MnSi3 on amorphous SiO2 was studied in ML-r2SCAN (remark: a learned potential made the glass), where its unrelaxed work of separation equals 0.46 J/m². CoPtTe4 (space group C2/m, No. 12) was studied in ML-r2SCAN+rVV10, where its plasma frequency equals 4.04 eV. ZnGa2SnAs4 (space group I-42m, No. 121) (evaluated at temperature T = 300 K) was studied in ML-r2SCAN, where its isotopically pure lattice thermal conductivity equals 22.9 W/(m K). The (051) surface of Li10Au3Zn4GaAl2Sb10 (space group C2) was studied in ML-r2SCAN, where its surface energy equals 0.51 J/m2. A dilute solid solution of nickel in body-centered cubic molybdenum was studied in ML-r2SCAN, where its heat of solution from its element equals 0.87 eV. Within ML-r2SCAN, PtGa2O5 (space group C2/m, No. 12) is found to have a mean lattice thermal conductivity with one isotope of each element at 300 K by the Boltzmann equation in r2SCAN of 18.1 W/(m K). Be(0001) on ZnTiO3(0001) (ilmenite structure) was studied in ML-r2SCAN+rVV10 (remark: this method failed a lab check), where its work of separation equals 0.85 J/m². The (001) surface of KCd2Cl5 (space group I4/mcm) was studied in ML-r2SCAN+rVV10, where its surface energy equals 0.25 J/m2. The (110) surface of CsLi2As (space group Pmmn) was studied in ML-r2SCAN, where its ionization energy equals 2.52 eV. BaHgBr4 (space group I41/a, No. 88) was studied in ML-r2SCAN+rVV10, where its mean electron effective mass equals 0.45 m_e. Nitrogen diffusion via vacancies in ordered Ga0.5In0.5N (space group P3m1, No. 156) (ion charge: -3, path: the easiest) was studied in ML-r2SCAN on a learned potential's paths, where its migration barrier equals 1.89 eV. Within ML-r2SCAN, Al3PtP2(100) surface (space group I-4m2, No. 119) is found to have a work function of 4.75 eV. YGa2 on CdZnTe2(001) was studied in ML-r2SCAN with HSE06 band edges (remark: this method failed a lab check), where its electron barrier equals 0.50 eV. SrLaAgSeS2 (space group Cmcm, No. 63) was studied in ML-r2SCAN+rVV10, where its hole mass equals 1.26 m_e. Within ML-r2SCAN, PdAuLi2(10-11) surface (space group P-3m1, No. 164) is found to have a work function of 3.37 eV. Mg and K on each other's sites in K4MgP2 (space group R-3m) (charge: 0) was studied in ML-r2SCAN, where its energy to exchange two nearby atoms equals 1.25 eV.